Surrogate-model predictions

| Compound | Space group | System | Theory | Result |
|---|---|---|---|---|
| bulk 2H-MoS2 | - | complex of indium in place of one molybdenum atom and an iron atom at an interstitial site | surrogate HSE06 | binding energy (positive if they attract) (In_Mo(-2) + Fe_i(+1) → In_Mo–Fe_i(-1)) 1.08 eV |
| quartz (SiO2) | P3221 | substitutional Zn on the Si sublattice beside K at a Si site | ML-predicted HSE06 | binding energy (attraction positive) for K_Si(-1) + Zn_Si(-2) → K_Si–Zn_Si(-3) 0.16 eV |
| 2H-WSe2 | P63/mmc | Cd replacing a W atom next to Nb on the W site | ML-predicted HSE06 | binding energy (positive if they attract) (Cd_W(-1) + Nb_W(-1) → Cd_W–Nb_W(-2)) -0.31 eV |
| wurtzite GaN | - | Nb on Ga's site next to a vacancy of Ga | ML-predicted HSE06 | binding energy of the 0 complex 2.82 eV |
| zinc-blende GaAs | F-43m | Ca on Ga's site next to P on Ga's site | estimated HSE06 | E_B (neutral) 1.42 eV |
| silicon | - | Al on Si's site next to Bi on Si's site | estimated HSE06 | equilibrium binding energy at the valence band's top 0.67 eV |
| bixbyite In2O3 | - | S atom occupying an O site beside As replacing an O atom | ML-estimated HSE06 | neutral-state association energy 0.65 eV |
| monoclinic ZrO2 | - | aluminum atom occupying a zirconium site paired with boron in place of one zirconium atom | surrogate HSE06 | pair binding energy (Al_Zr(+1) + B_Zr(+1) → Al_Zr–B_Zr(+2)) 1.56 eV |
| 4H-SiC | P63mc | P on the C site beside Bi substituting for C | surrogate HSE06 | binding energy of the complex formed via Bi_C(+1) + P_C(+1) → Bi_C–P_C(+2) -0.51 eV |
| zinc-blende GaP | - | first-neighbour pair formed by the La-on-Ga substitution and a single Si atom replacing Ga | estimated HSE06 | binding energy evaluated at the conduction band's bottom 0.16 eV |
| ferroelectric orthorhombic HfO2 | - | nearest-neighbor pair of an oxygen vacancy and a selenium atom occupying an oxygen site | ML-predicted HSE06 | binding energy (attraction positive) for Se_O(+2) + v_O(+2) → Se_O–v_O(+4) 0.55 eV |
| wurtzite ZnO | P63mc | C on O's site next to Lu on Zn's site | surrogate HSE06 | defect-pair binding energy for C_O(-1) + Lu_Zn(+1) → C_O–Lu_Zn(0) 0.69 eV |
| Hf0.5Zr0.5O2 in hafnia's polar orthorhombic form, with Hf and Zr in alternate (001) planes | - | Be-on-Hf substitution as a nearest neighbour of I on the O sublattice | ML-HSE06 | complex binding energy for total charge +3 4.04 eV |
| InGaZnO4 | P2/m | O_Zn substitutional defect adjacent to a vacant O site, an ordered alloy | ML-HSE06 | binding energy (positive if they attract) (between neutral defects) 2.35 eV |
| wurtzite AlN | - | nearest-neighbour configuration of the N interstitial and a single Cr interstitial | ML-predicted HSE06 | association energy for Cr_i(0) + N_i(-3) → Cr_i–N_i(-3) 1.34 eV |
| rutile TiO2 | P42/mnm | Na_Ti-Re_Ti pair | estimated HSE06 | stabilization energy of the pair in Na_Ti(-3) + Re_Ti(+2) → Na_Ti–Re_Ti(-1) 0.56 eV |
| alpha-Al2O3 | - | 1NN complex of the O vacancy with S on the O sublattice | ML-predicted HSE06 | energy released by the reaction S_O(0) + v_O(-2) → S_O–v_O(-2) 0.98 eV |
| BN | F-43m | complex of a Nb atom occupying a B site and a Fe_i interstitial | estimated HSE06 | binding energy (attraction positive) for Nb_B(+1) + Fe_i(+1) → Nb_B–Fe_i(+2) 0.23 eV |
| zircon, ZrSiO4 | - | nearest-neighbour configuration of the P-on-Si substitution and Mo on the Zr sublattice | estimated HSE06 | energy lowering upon pairing, Mo_Zr(+2) + P_Si(+1) → Mo_Zr–P_Si(+3) -0.61 eV |
| orthorhombic Si2N2O | - | nearest-neighbor pair of a Cl atom at an interstitial site and a N vacancy | estimated HSE06 | binding energy of the +2 complex 1.64 eV |
| Cu2O | Pn-3m | Ti at a Cu site next to substitutional Ti on the Cu sublattice | surrogate HSE06 | neutral complex dissociation energy 0.71 eV |
| diamond (C) | - | V_C-Li_i pair | estimated HSE06 | complex binding energy with E_F at the conduction band's bottom 6.47 eV |
| 2H-WS2 | P63/mmc | K on W's site next to interstitial N | ML-estimated HSE06 | pair binding energy at total charge 0 1.59 eV |
| litharge-type SnO | - | single Sc atom replacing Sn in the first coordination shell of the Mg_Sn substitutional defect | ML-HSE06 | Fermi-level-dependent binding energy at the valence band's top 0.12 eV |
| β-Si3N4 | P63/m | As_N-C_N complex | ML-estimated HSE06 | binding energy (positive if they attract) (As_N(+2) + C_N(+1) → As_N–C_N(+3)) 0.73 eV |
| sphalerite (ZnS) | - | Ti substituting for Zn immediately neighbouring interstitial Fe | surrogate HSE06 | pair binding energy (Ti_Zn(0) + Fe_i(0) → Ti_Zn–Fe_i(0)) 0.44 eV |
| CuAu-type InGaAs2 | - | Al substituting for Ga and a single Ti atom replacing In on neighbouring sites, an ordered alloy | surrogate HSE06 | pair binding energy for a Fermi level at mid-gap -0.04 eV |
| rutile SnO2 | P42/mnm | Nb in place of one Sn atom next to a S_O substitution | surrogate HSE06 | fixed-charge binding energy for Nb_Sn(+1) + S_O(0) → Nb_Sn–S_O(+1) -0.02 eV |
| MgO | Fm-3m | nearest-neighbour pair of Hf substituting for Mg and the Ba_Mg substitutional defect | estimated HSE06 | charge-neutral pair binding energy 0.3 eV |
| antiferrodistortive SrTiO3 | - | Sc in place of one Sr atom beside substitutional Sb on the Sr sublattice | surrogate HSE06 | binding energy of the -1 complex 0.1 eV |
| cubic BAs | - | Co_i defect adjacent to a single As vacancy | surrogate HSE06 | complex binding energy with E_F at the valence band's top 0.69 eV |